Surrogate-model predictions for materials that may not exist (not simulated directly).

Q: What does ML-r²SCAN give for a La₂ScTiS₆(010) slab (space group P2₁/c) (from the bulk band edges)?
A: The CBM depth below vacuum is 4.38 eV.